Output of a DFT surrogate for real and hypothetical materials:

At the ML-r²SCAN+rVV10 level, amorphous Ag10Ge29Si61 (at.%) (remark: a learned potential made the glass) shows an E of 93 GPa. According to ML-r²SCAN, Lu3TaO7 (C2221) has an electron effective mass of 1.69 m_e. According to ML-r²SCAN+rVV10, Ir(001) bonded to B-ended Ta2B(001) (remark: this method failed a lab check) has an interfacial work of separation of 5.94 J/m2. According to ML-r²SCAN with HSE06's shift, amorphous Ta73Zr20Si7 oxide (remark: a learned potential made the glass; this method failed a lab check) has a predicted optical band gap (Tauc) of 4.75 eV.